According to ML-r2SCAN+U shifted to the HSE06 gap, ZrWTeO8 (C2) has a 589 nm refractive index of 2.0.

At the ML-r2SCAN shifted to the HSE06 gap level, RbHgInF6 (Imma) shows a 589 nm refractive index of 1.5.

According to ML-r2SCAN+rVV10 shifted to the HSE06 gap, CaLa2S4 (I-42d) has a 589 nm refractive index of 2.7.

At the ML-r2SCAN+rVV10 shifted to the HSE06 gap level, Na6PbI8 (Fm-3m) shows a 589 nm refractive index of 2.1.